# Output of a DFT surrogate for known or invented materials (not simulated directly)

Calculations on Cu3InS4 in I-42m, tetragonal with ML-PBEsol+SOC yield a phonon-limited resistivity at 300 K of 30 μΩ cm.
With ML-r²SCAN, we obtain for La9Mg2In in P4/mmm, tetragonal a phonon-limited resistivity at 300 K of 127 μΩ cm.
Calculations on YCo6Ge6 in P6/mmm, hexagonal with ML-GGA-PBEsol yield a phonon-limited resistivity at 300 K of 29 μΩ cm.
Calculations on Th2CoGa8 in I4/m, tetragonal with ML-r²SCAN yield a phonon-limited resistivity at 300 K of 35 μΩ cm.
With ML-GGA-PBEsol, we obtain for YIn2N2 in P4/mbm, tetragonal a phonon-limited resistivity at 300 K of 40 μΩ cm.
With ML-PBEsol+SOC, we obtain for Eu2In8Sb3As5 in P-3m1 a phonon-limited resistivity at 300 K of 62 μΩ cm.
With ML-r²SCAN, we obtain for ZrIr3 in Pm-3m, cubic a phonon-limited resistivity at 300 K of 10 μΩ cm.
With ML-GGA-PBEsol, we obtain for Zr3TaN2 in P2_1/m, monoclinic a phonon-limited resistivity at 300 K of 44 μΩ cm.
With ML-r²SCAN, we obtain for Ca3Zr4CuPd2Pt in Pmmn a phonon-limited resistivity at 300 K of 59 μΩ cm.
Calculations on VPt3 in Pm-3m, cubic with ML-GGA-PBEsol yield a phonon-limited resistivity at 300 K of 18 μΩ cm.
With ML-r²SCAN, we obtain for ScCu17Ag in R3m, rhombohedral a phonon-limited resistivity at 300 K of 9 μΩ cm.
With ML-r²SCAN, we obtain for Pt2Ga in I4/mmm a phonon-limited resistivity at 300 K of 6 μΩ cm.
Calculations on YIrBN in P4/nmm, tetragonal with ML-PBEsol+SOC yield a phonon-limited resistivity at 300 K of 27 μΩ cm.
Calculations on Sr3Pd20P6 in Fm-3m, cubic with ML-r²SCAN yield a phonon-limited resistivity at 300 K of 63 μΩ cm.
With ML-GGA-PBEsol, we obtain for Co4Al in I4/m, tetragonal a phonon-limited resistivity at 300 K of 7 μΩ cm.
Calculations on Ti3Ni9Pd2Au3 in I4mm, tetragonal with ML-r²SCAN yield a phonon-limited resistivity at 300 K of 21 μΩ cm.
Calculations on ScFe2SiC in Cmcm, orthorhombic with ML-GGA-PBEsol yield a phonon-limited resistivity at 300 K of 52 μΩ cm.
With ML-r²SCAN, we obtain for Ta3B2 in P4/mbm, tetragonal a phonon-limited resistivity at 300 K of 9 μΩ cm.
With ML-r²SCAN, we obtain for SmNi2As2 in P4/nmm, tetragonal a phonon-limited resistivity at 300 K of 32 μΩ cm.
Calculations on Fe5Ir2 in R-3m with ML-GGA-PBEsol yield a phonon-limited resistivity at 300 K of 10 μΩ cm.
Calculations on Zr2TaC3 in C2/m with ML-r²SCAN yield a phonon-limited resistivity at 300 K of 17 μΩ cm.
Calculations on Ba3Cu2Ge2 in Immm, orthorhombic with ML-GGA-PBEsol yield a phonon-limited resistivity at 300 K of 113 μΩ cm.
With ML-GGA-PBEsol, we obtain for CaYb3ScCF7 in P3m1 a phonon-limited resistivity at 300 K of 62 μΩ cm.
Calculations on Ca3Zn2ReNi5 in P-1 with ML-r²SCAN yield a phonon-limited resistivity at 300 K of 47 μΩ cm.